Machine-learning estimates for known or invented materials

When LaTa2Re2Ru45Os6 in #187 is calculated with ML-r2SCAN, the elastic shear modulus is 183 GPa.
We ran ML-r2SCAN on TmCuAsO in #129 and found that its elastic shear modulus is 36.8 GPa.
We ran ML-r2SCAN on V5Sn3N in #193 and found that its elastic shear modulus is 71 GPa.
When Mg4Co in #141 is calculated with ML-r2SCAN, the elastic shear modulus is 29.0 GPa.
When InRuPt in Imma is calculated with ML-r2SCAN, the elastic shear modulus is 74 GPa.
We ran ML-PBEsol on LiCa3Hg in #63 and found that its elastic shear modulus is 11.8 GPa.
When CsNaS3 in #15 is calculated with ML-r2SCAN+rVV10, the elastic shear modulus is 9.5 GPa.
When Ca2BaMoO6 in #2 is calculated with ML-PBEsol, the elastic shear modulus is 42.9 GPa.